We used a machine-learned model to estimate what the named method would give for every value below; these are not calculations or measurements. Some random noise has been added.

According to ML-HSE06, the pair binding energy (energy of the isolated neutral defects minus that of the neutral pair) for the 1NN complex of substitutional As on the Si site with the Zr interstitial in SiC (F-43m) equals 0.99 eV.
The predicted relaxed adhesion energy (work per area to split the interface, minimized over which surface keeps the impurity) for B-ended aluminium diboride-type NbB2(0001) covered first with a sheet density of 5.3e14 S atoms per cm² and then with Cu(111) (remark: this method has passed no lab check, and failed one on pairs that react), using ML-r2SCAN+rVV10, is 1.0 J/m².
For the work of adhesion (energy per area to part the interface into relaxed surfaces, leaving the impurity where the energy is lower) of TiN(001) on NbB(010) (CrB structure) with S at 0.44 monolayer coverage where the two meet (remark: not checked against measurements), ML-r2SCAN yields 0.5 J/m².
The value we adopt for the ML-HSE06 pair binding energy (neutral charge states, negative if unbound) of substitutional Mg on the Ge site and a single Pt interstitial on neighbouring sites in Ge is 1.6 eV.
The ML-HSE06 number for the trapping energy (energy released when the neutral cluster binds one more neutral interstitial) of the vacancy-centred Si4V cluster in Ge with an extra Ni atom between lattice sites attached is 3.63 eV.
For one Ag atom in an interstitial position next to S substituting for Si in SiGe, ordered as zinc blende (the real alloy is random), ML-HSE06 gives the pairing energy (isolated neutral defects minus neutral pair, positive if bound) as 1.4 eV.
With the ML-HSE06 functional, the pairing energy (isolated neutral defects minus neutral pair, positive if bound) for Ru on the Ga sublattice in the first coordination shell of the Zn interstitial in GaAs works out to 1.2 eV.
With the ML-r2SCAN+rVV10 functional, the work of separation for Mo(110) on B-ended TiB2(0001) (aluminium diboride structure) with Cl impurities at 3.9e14 cm⁻² where the two meet (remark: this method has passed no lab check, and failed one on pairs that react) works out to about 1.7 J/m².
The ML-r2SCAN data give the dopant segregation energy (positive if the dopant prefers the semiconductor interior to every interface site) for a single Sn atom replacing Si at the interface between Co and Si(001) (remark: an idealized interface) as -1.45 eV.
The ML-HSE06 pair binding energy (neutral charge states, negative if unbound) for the nearest-neighbour configuration of H at a site normally held by O and the Pt interstitial in orthorhombic Si2N2O is 4.7 eV.
Q: What is the ML-r2SCAN dopant segregation energy (positive if the dopant prefers the semiconductor interior to every interface site) for the vanadium interstitial at the junction of amorphous HfTiO4 and Si(001) (remark: an idealized interface; a learned potential made the glass)? A: -0.9 eV.
What does ML-r2SCAN give for the work of adhesion (energy per area to part the interface into relaxed surfaces, leaving the impurity where the energy is lower) of In(101) on N-ended tungsten carbide-type TaN(0001) with 7.5 atoms of F per square nanometre trapped beneath the film (remark: not checked against measurements)? 1.4 J/m2.
The binding energy (cost of moving the two defects far apart, all species neutral) for the nearest-neighbour pair of Pt at an interstitial site and interstitial Mn in SiGe, ordered as zinc blende (the real alloy is random), according to ML-HSE06, is about 1.1 eV.
For the nearest-neighbour configuration of the Li_i defect and one Ca atom in place of a host Ge atom in SiGe (remark: all defects neutral), the defect-defect binding energy at the ML-HSE06 level of theory is 1.84 eV.
